# Properties predicted by machine learning for materials that may not exist (not first-principles results)

We ran ML-r2SCAN+rVV10 on InAsO4 in P21/c and found that its crystal binding energy relative to isolated atoms is 4.5 eV/atom. When MgCaPd in P21/m, no. 11 is calculated with ML-r2SCAN+rVV10, the crystal binding energy relative to isolated atoms is 3.4 eV/atom. We ran ML-r2SCAN meta-GGA on LaPd11Al in C2/m, no. 12 and found that its crystal binding energy relative to isolated atoms is 4.5 eV/atom. We ran ML-r2SCAN meta-GGA on BaSrAl6Ir2Rh2 in P-6m2, no. 187 and found that its crystal binding energy relative to isolated atoms is 4.9 eV/atom. When Ca3Au2Al4 in C2/m, no. 12 is calculated with ML-r2SCAN meta-GGA, the crystal binding energy relative to isolated atoms is 3.6 eV/atom. We ran ML-r2SCAN meta-GGA on Zn2Ir3P in P4132, no. 213 and found that its crystal binding energy relative to isolated atoms is 4.9 eV/atom. We ran ML-r2SCAN meta-GGA on PdPt2Rh5 in I4/mmm, no. 139 and found that its crystal binding energy relative to isolated atoms is 5.3 eV/atom. We ran ML-r2SCAN meta-GGA on NpNi4Pt in F-43m, no. 216 and found that its crystal binding energy relative to isolated atoms is 5.1 eV/atom.